Estimates, from a fitted model

ML-estimated thermal conductivity λ [W/mK]
FeRbSb is 3.2
Bi2Mg2Zr is 3.8
Cl2H11InO18Si2 is 1.4
Bi3SSe6Tl5 is 0.47
B2FeS4 is 5.7
GePtZn is 19
In2O7Sn2 is 4.4
FeGe2HO6 is 5.4
AsSTi is 3.9
KNd0.4La0.6W2O8 is 2.3
Ca5Sb6Sm2 is 1.2
HO6PTe is 3.7
Ca3GaSb3 is 1.5
Y0.1Al0.9N is 6.5
Sr0.4Ba0.6WO4 is 2.6
Na2Se5Si2 is 1.1